Estimates for ideal, clean interfaces

Within ML-predicted r2SCAN+rVV10, a PbF$_{4}$ (001) [I4/mmm]/NiO (100) [Fm-3m] junction is found to have a W$_{sep}$ of 1.5 J/m2.
Mo (110) in contact with corundum-structured In$_{2}$O$_{3}$ (11−20) was studied in ML-predicted r2SCAN+rVV10 (remark: this method failed a lab check: a work of adhesion's change between two substrates), where its W$_{sep}$ equals 3.1 J/m2.
Within ML-predicted r2SCAN+rVV10, Ibam Ba2ZnBi2(110) on R-3m RbErS2(0001) is found to have a W$_{sep}$ of 0.6 J/m2.
Within ML-predicted r2SCAN+rVV10, a CrN (100) [Fm-3m]/HfSiO$_{4}$ (110) [I4$_{1}$/amd] junction is found to have a W$_{sep}$ of 1.4 J/m2.
Within ML-predicted r2SCAN+rVV10, Cmce KO(110) on C2/c Nb2O5(001) is found to have a W$_{sep}$ of 1.4 J/m2.
CuAu (101) in contact with Ta$_{2}$O$_{5}$ (111) was studied in ML-predicted r2SCAN+rVV10 (remark: this method failed a lab check: a work of adhesion's change between two substrates), where its W$_{sep}$ equals 0.7 J/m2.
Ir (001) in contact with Ru-terminated RuSi (111) was studied in ML-predicted r2SCAN+rVV10 (remark: this method has passed no lab check, and failed one on pairs that react), where its W$_{sep}$ equals 4.4 J/m2.
K (110) in contact with NaF (001) was studied in ML-predicted r2SCAN+rVV10 (remark: this method failed a lab check: a work of adhesion's change between two substrates), where its W$_{sep}$ equals 0.2 J/m2.
a PdTe (0001) [P6$_{3}$/mmc]/CaCrO$_{4}$ (101) [I4$_{1}$/amd] junction was studied in ML-predicted r2SCAN+rVV10 (remark: this method failed a lab check: work of separation), where its W$_{sep}$ equals 0.6 J/m2.
Within ML-predicted r2SCAN+rVV10, a BaNbO$_{3}$ (100) [Pm-3m]/VFeSb (100) [F-43m] junction (remark: this method failed a lab check: work of separation) is found to have a W$_{sep}$ of 2.2 J/m2.
Within ML-predicted r2SCAN+rVV10, a CrB (111) [Cmcm]/Ac (110) [Fm-3m] junction is found to have a W$_{sep}$ of 2.6 J/m2.
Al (111) in contact with TaSi$_{2}$ (0001) was studied in ML-predicted r2SCAN+rVV10 (remark: this method has passed no lab check, and failed one on pairs that react), where its W$_{sep}$ equals 2.9 J/m2.
a Ta$_{2}$O$_{5}$ (111) [C2/c]/Zr$_{3}$GeO$_{8}$ (001) [I-42m] junction was studied in ML-predicted r2SCAN+rVV10, where its W$_{sep}$ equals 1.5 J/m2.
a TaN (10-11) [P-62m]/TiB$_{2}$ (10-12) [P6/mmm] junction was studied in ML-predicted r2SCAN+rVV10, where its W$_{sep}$ equals 3.4 J/m2.
Within ML-predicted r2SCAN+rVV10, a Ti$_{2}$AlC (0001) [P6$_{3}$/mmc]/Pt$_{3}$Ge (211) [I4/mcm] junction is found to have a W$_{sep}$ of 5.3 J/m2.
Within ML-predicted r2SCAN+rVV10, a NiSb (10-11) [P6$_{3}$/mmc]/Li (110) [Im-3m] junction is found to have a W$_{sep}$ of 2 J/m2.
a CoSi (100) [P2$_{1}$3]/TaB$_{2}$ (10-12) [P6/mmm] junction was studied in ML-predicted r2SCAN+rVV10, where its W$_{sep}$ equals 3.7 J/m2.
Within ML-predicted r2SCAN+rVV10, Pm-3m VRh3(111) on Fm-3m SrF2(111) (remark: this method failed a lab check: work of separation) is found to have a W$_{sep}$ of 0.7 J/m2.
Fd-3m HfMo2(100) on C2/m Ni3Sn4(100) was studied in ML-predicted r2SCAN+rVV10, where its W$_{sep}$ equals 4.1 J/m2.
Within ML-predicted r2SCAN+rVV10, a LaCuO$_{3}$ (01-12) [R-3c]/BeSe (110) [F-43m] junction (remark: this method failed a lab check: work of separation) is found to have a W$_{sep}$ of 1.8 J/m2.
Within ML-predicted r2SCAN+rVV10, a PdTe (0001) [P6$_{3}$/mmc]/YGe$_{3}$ (001) [Cmcm] junction is found to have a W$_{sep}$ of 2.5 J/m2.
Within ML-predicted r2SCAN+rVV10, R-3m Sb(0001) on I41/a CaWO4(112) (remark: this method failed a lab check: work of separation) is found to have a W$_{sep}$ of 0.3 J/m2.
Within ML-predicted r2SCAN+rVV10, a CoGa (110) [Pm-3m]/CuGaSe$_{2}$ (110) [I-42d] junction (remark: this method failed a lab check: work of separation) is found to have a W$_{sep}$ of 1.2 J/m2.
Within ML-predicted r2SCAN+rVV10, an Y$_{3}$Ge$_{5}$ (001) [Fdd2]/Ba$_{2}$CaWO$_{6}$ (112) [I4/m] junction (remark: this method failed a lab check: work of separation) is found to have a W$_{sep}$ of 1.3 J/m2.